Estimates, from a fitted model

For each compound: ML-estimated lattice parameter c [Å]; ML-estimated fusion temperature [kelvins]
I4/mcm AsMgSn4: 10.6, 664
P-31c SrSi2W11O38: 9.1, 1301
R3m GaAlSb2: 17.2, 1054
P4/nmm SnHfY: 8.3, 2154
P4/mmm DyBi<sub>2</sub>FO<sub>4</sub>: 8.4, 1503
I4/mmm Ba<sub>0.9</sub>Rb<sub>0.1</sub>O<sub>2</sub>: 9.7, 1420
I4/mcm IrGa<sub>4</sub>Li: 7.8, 1043
R-3 CaTi(BO3)2: 16.3, 1621
P4/n AgSbF<sub>5</sub>: 7.2, 574
I4<sub>1</sub>/a Sc<sub>5</sub>F<sub>6</sub>: 8.4, 1460
P6<sub>3</sub>/mmc WRbS<sub>2</sub>O<sub>8</sub>: 12.4, 863
P-62m NiZnDy: 3.84, 1191
I4/m In<sub>2</sub>Ba<sub>3</sub>SeO<sub>9</sub>: 9.5, 1706
R-3c La<sub>0.65</sub>Sr<sub>0.35</sub>MnO<sub>3</sub>: 13.0, 1972
P6<sub>3</sub> Ho<sub>8</sub>H<sub>15</sub>C<sub>3</sub>FO<sub>25</sub>: 4.96, 1155
ErNbO4 (I4_1/amd, tetragonal): 7.7, 2127
P4/nmm PS<sub>1.5264</sub>Se<sub>0.0636</sub>O<sub>0.39</sub>: 8.1, 592
I4/mmm HoNa2Ge2: 11.6, 1226
I4/mmm Cu<sub>2</sub>TbAs<sub>2</sub>: 8.8, 1486
P6/mmm Nd<sub>2</sub>Ge<sub>3</sub>Pt: 5.9, 1693
P63/mmc Sm0.5Ca0.5Fe0.906Ge3: 8.6, 1249
P6<sub>3</sub>/mmc ScRe<sub>0.02</sub>Ni<sub>1.98</sub>: 8.7, 1590
P4/nmm Co<sub>0.75</sub>Fe<sub>0.25</sub>Te<sub>0.92</sub>: 7.9, 1090
P-3m1 Be<sub>2</sub>BaSb<sub>2</sub>: 9.2, 1528
R-3c La0.49Y0.01Sr0.4Mn0.1FeO3: 16.1, 1765
P-62c RhScSb: 4.73, 1716
P6/mmm La<sub>0.6</sub>Sm<sub>1.4</sub>PtSi<sub>3</sub>: 6.8, 1991
R-3 BaSiB<sub>2</sub>O<sub>6</sub>: 15.4, 1459
R-3m Ge2PBr: 22.3, 789
R-3m Ba3(AsS4)2: 14.1, 1293
P63mc Nd0.03Lu0.97CuSn: 7.7, 1596
ordered Ba<sub>0.5</sub>Sr<sub>0.5</sub>Nd<sub>2</sub>O<sub>4</sub> (P-31m): 10.2, 2255